Within ML-r²SCAN with HSE06 band edges, ZrIr$_{3}$ in contact with α-Ga$_{2}$O$_{3}$(0001) (remark: this method failed a lab check) is found to have an electron Schottky barrier of 0.60 eV. a film of R$\bar{3}$m KNdTe$_{2}$(10$\bar{1}$4) on I$\bar{4}$ BAsO$_{4}$(100) was studied in ML-r²SCAN+rVV10 with HSE06 band edges (remark: 4f levels left out), where its valence band offset ΔE$_{v}$ (positive if lower in BAsO$_{4}$) equals 5.94 eV. a Sc$_{3}$AsS$_{2}$(10$\bar{1}$) slab (#12) was studied in ML-r²SCAN+D4, where its surface energy σ equals 0.73 J/m². Ti3NbGe2O12 (P21/c) was studied in ML-DFT (r2SCAN), where its electronic part of the relative permittivity (ε$_{el}$) equals 6.45. Within ML-DFT (r2SCAN), a LaAl$_{3}$SiC$_{4}$(121) slab (#87) is found to have an ionization energy of 3.96 eV. non-crystalline Hf$_{32.78}$La$_{0.67}$O$_{66.56}$ was studied in ML-DFT (r2SCAN) (remark: a learned potential made the glass), where its static dielectric constant equals 19.4. A cesium-on-lithium antisite in CsLiHgTe$_{2}$ (#119) (in the growth that favours it most) was studied in ML-r²SCAN+rVV10 with HSE06 band edges (remark: further charges may be stable), where its midgap formation energy equals 1.53 eV. LiSr$_{4}$CuO$_{8}$ (#44) was studied in ML-DFT (r2SCAN), where its static k value equals 15.4. the interface between Ir(001) and AlF$_{3}$(10$\bar{1}$0) (rhombohedral trifluoride structure) was studied in ML-r²SCAN+rVV10 (remark: this method failed a lab check), where its ideal work of separation (W$_{sep}$) equals 0.26 J/m². Within ML-r²SCAN+rVV10 with HSE06 band edges, a film of Fm$\bar{3}$m SrF$_{2}$(111) on Fm$\bar{3}$m PbS(100) is found to have a valence band offset ΔE$_{v}$ (positive if lower in PbS) of -5.21 eV. Within ML-DFT (r2SCAN), CsCaSb (#129) is found to have a predicted VBM–CBM gap of 1.97 eV. non-crystalline Bi$_{27.7}$Si$_{8}$Te$_{2.3}$O$_{62}$ was studied in ML-r²SCAN+rVV10 (remark: a learned potential made the glass), where its Young's modulus E equals 48.2 GPa. Within an ML model of the study of adsorption in HSE06 (starting from r²SCAN's structures), a CaCu$_{3}$Al$_{2}$(101) slab (#62) is found to have a HSE06 adsorption energy of H of -0.66 eV. Within ML-DFT (r2SCAN), W$_{5}$ReSi (#129) is found to have a B$_{0}$ of 309 GPa. the interface between Cu$_{3}$Au(111) and Mo$_{2}$C(101) (ζ-Fe2N structure) was studied in ML-r²SCAN+rVV10 (remark: this method failed a lab check), where its ideal work of separation (W$_{sep}$) equals 3.12 J/m². Within ML-DFT (r2SCAN), Mg$_{2}$CdW (#65) is found to have a predicted VBM–CBM gap of 0.00 eV. Within ML-DFT (r2SCAN), CoRh$_{2}$S$_{4}$ (#227) (remark: without LO-TO splitting) is found to have a highest optical phonon frequency at Γ of 379 cm⁻¹. Within ML-r²SCAN+rVV10 with HSE06 band edges, a film of I$\bar{4}$3d Bi$_{4}$Si$_{3}$O$_{12}$(110) on F$\bar{4}$3m YNiSb(110) is found to have a valence band offset ΔE$_{v}$ (positive if lower in YNiSb) of -3.06 eV. Within ML-DFT (r2SCAN), a-SiO$_{2}$/a-HfO$_{2}$ (oxide layer: 50% Ce + 50% Bi) (remark: a learned potential made the glass; this method failed a lab check; the HfO2 is largely crystalline) is found to have a gate threshold voltage shift of -0.594 V. a-SiO$_{2}$/a-HfO$_{2}$ (oxide layer: 50% Po + 50% Pr) was studied in ML-DFT (r2SCAN) (remark: a learned potential made the glass; this method failed a lab check; the HfO2 is largely crystalline), where its gate threshold voltage shift equals -0.793 V. amorphous In20Se68Te12 was studied in ML-r²SCAN with HSE06's shift (remark: a learned potential made the glass; this method failed a lab check), where its predicted E$_{g}$ (Tauc) equals 1.07 eV. Within ML-r²SCAN+rVV10, non-crystalline Hf–Sc–Si–Al–O–N (24.2 at.% Hf, 9.3 at.% Sc, 4 at.% Si, 2.8 at.% Al, 29.8 at.% O and 29.8 at.% N) (remark: a learned potential made the glass) is found to have a gravimetric density of 7.72 g/cm3. Within ML-DFT (r2SCAN), YZnPS (#166) (at 300 K) is found to have a lattice thermal conductivity κ$_{pure}$ of isotopically pure material of 6.3 W/(m K). Within ML-DFT (r2SCAN), UFeAgPb$_{3}$O$_{8}$ (#63) is found to have a mean linear CTE at 300 K of 11.5 ppm/°C. Within ML-r²SCAN+U, Bi2InCoO6 (R3) is found to have an electron effective mass m* of 1.27 m0. non-crystalline HfC (atomic ratio Hf:C = 51:49, 2.563 g/cm3) was studied in ML-r²SCAN+rVV10 (remark: a learned potential made the glass), where its formation energy per atom (E$_{form}$) equals -0.52 eV per atom. Within ML-DFT (r2SCAN), TiNb$_{2}$Bi (#129) is found to have a predicted VBM–CBM gap of 0.00 eV. Within ML-r²SCAN+rVV10 with HSE06 band edges, Pm-3m ScAl3(111) on Pmn21 Cu2CdSiSe4(110) (remark: this method failed a lab check) is found to have an electron Schottky barrier of 0.43 eV. the a-Al$_{2}$O$_{3}$–W$_{3}$Ni interface was studied in ML-DFT (r2SCAN) (remark: a learned potential made the glass), where its unrelaxed interfacial separation energy per unit area equals 2.23 J/m². Within ML-r²SCAN+rVV10 with HSE06 band edges, the interface between In(101) and BaO-terminated BaTiO$_{3}$(001) (cubic perovskite structure) is found to have an electron Schottky barrier of 0.76 eV. non-crystalline Si$_{27.3}$La$_{7.3}$O$_{65.5}$ was studied in ML-hybrid DFT (HSE06) (remark: a learned potential made the glass), where its predicted bandgap with tail states equals 5.84 eV. Within ML-DFT (r2SCAN), non-crystalline Si–B–Al–O–N (20.9 at.% Si, 13.5 at.% B, 4.3 at.% Al, 47.2 at.% O and 14.1 at.% N) (remark: a learned potential made the glass) is found to have a static dielectric constant of 4.68.